Estimates, from a fitted model

Table. ML-estimated room-temperature thermal conductivity [W/(m K)].
CoSi3 [Im-3, cubic] = 19.9
EuFCoBiS3 = 0.98
NaBiSe0.02Te1.98 = 0.60
HfTe0.95S1.05 = 3.21
BaTe0.98O0.02 = 3.47
Tl3AsTe3 = 0.374
B3LaO10Sr4 = 1.48
Ti1.007O0.1Se1.9 [P-3m1, trigonal] = 3.05
AlK6Sb3 = 0.78
In6Ni2Sr2O13 = 2.30
KBiTe2 = 0.78
BaSiHgSe4 = 0.53
BiLiTe2 = 0.70
Cu0.02Ag0.98Cl = 0.71
Ti1.007S1.9Se0.1 = 3.83
Sn2Li = 25.0
PbBiCaS3F = 0.92
BeSnP2 = 19.3
Cd2Si = 7.4
Ag9TlS5 = 0.219
H4MoO6Sr = 1.59
Mg0.15Zn0.85Se = 4.50
Mg1.5Zn0.5Sb = 2.54
CuBiH2S = 1.89
Ca1.008Mg0.984Fe0.0049Sc0.0001Mn0.003C2O6 = 5.7
yttrium dibromide = 1.67
TlNaSe2 = 0.69
BaH2S2 = 2.27
Mo5N3 = 21.9
Sb2S0.1Se2.9 = 0.83
Sn0.3Pb0.7S = 0.69
cadmium germanium nitride = 21.0